Estimates, from a fitted model

Each compound, then its ML-estimated transverse velocity [m/s]
Sr0.95Eu0.05AgSb: 2157
BiHSeO: 1681
Y2Ni: 1838
AgBr0.95Cl0.05: 1125
CeFe9Ni3: 2680
Al3O2Se: 3657
TmNiAu: 1862
Ga2(FeSi)3: 3957
Al0.25Co0.75: 3020
Pt0.4Mn0.6S1.6: 2451
F2: 1382
DyCl2.4I0.6: 1554
TbCo0.624Ni1.216S0.05Sb2: 2362
SiB0.0141P0.0009C1.017: 7616
Si2Ni6N: 3072
CdGa2GeAs4 (space group #121): 2587
Zn2CO4: 2679
Tb0.3Gd0.7 (space group P63/mmc): 1681
Ti0.3Os1.97Pt0.7: 3103
W2.4Ni5.6C7: 3564
ScNiP4Ru6: 3353
MgGaTe2HO7: 2517
Sr2MgSb2: 2202
Mn3Bi2 (space group #164): 1498